Estimates, from a fitted model

For each compound: ML-estimated enthalpy of formation [eV/atom]; ML-estimated melting temperature T_m [K]
Rb2SeBr6 = -1.0 875
Sr$_4$S$_7$Ga$_2$ = -1.9 1449
monoclinic La$_2$O$_2$V$_2$ (space group C2/m, no. 12) = -2.0 1937
PtScV$_2$ = -0.51 1818
LaTeN$_3$ = -0.43 1178
Sr2Hf2VFeO10 = -3.1 1822
Pd$_2$La$_2$O$_7$ = -2.1 1776
NdAsS (space group P4/nmm) = -1.7 1890